A fitted model's guesses.

Calculations on Sc6Cu5Ir in Cmmm with ML-r2SCAN yield a reflectance (633 nm) of 48.3 %.